Calculated results with some random noise added

compound & system & theory & remark & result \\
\hline
wurtzite AlN & complex of C substituting for N and a single Li atom replacing Al at nearest-neighbour separation & approximate HSE06 & C_N–Li_Al(+4) can rearrange into a lower defect; C_N–Li_Al(+4) may not be converged; C_N–Li_Al(+3) can rearrange into a lower defect; C_N–Li_Al can rearrange into a lower defect & +4/+3 charge-state transition energy above the VBM 0.57 eV \\
monoclinic HfO2 & W in place of one Hf atom paired with a H_i interstitial & approximate HSE06 & some electrons of W_Hf–H_i(-2) may be the host's own; some electrons of W_Hf–H_i(-3) may be the host's own & (-2/-3) level measured from the valence band maximum 5.42 eV \\
wurtzite GaN & C in place of one N atom paired with a P_N substitution & approximate HSE06 & - & +1/0 level, VBM-referenced 0.86 eV \\
baddeleyite (ZrO2) & vacancy on the Zr sublattice as a nearest neighbour of the H interstitial & approximate HSE06 & the host may rearrange around v_Zr–H_i(0) & transition level above valence band (0/-3) 1.97 eV \\